compound; space group; functional; average linear thermal expansion coefficient at 300 K [10⁻⁶/K]
Cu4TiS4; No. 121; ML-r2SCAN meta-GGA; 12.7